Properties predicted by machine learning (not simulated directly):

When tetragonal Ta₃S (I4̄2m) is calculated with ML-r²SCAN, the hyperbolic bandwidth is 0.000 eV.